Q: What does ML-DFT-r2SCAN give for Sr<sub>2</sub>CuZn<sub>3</sub>Ga<sub>4</sub> in P-4m2?
A: The absorption of a small sphere in water (700 to 1350 nm) is 5.14 μm²/μm³.

Task: estimate the ML-r²SCAN+rVV10 result for LaCa<sub>2</sub>Bi<sub>2</sub> in P-3m1.
Answer: interband ε2 (5 eV) 7.63

Task: estimate the ML-DFT-r2SCAN result for Pt<sub>14</sub>AlSi in P4/mmm.
Answer: cohesive energy 5.77 eV/atom

Q: What does ML-DFT-r2SCAN give for Zr<sub>6</sub>Co<sub>2</sub>In in Immm?
A: The spin polarisation at Fermi level is 0 %.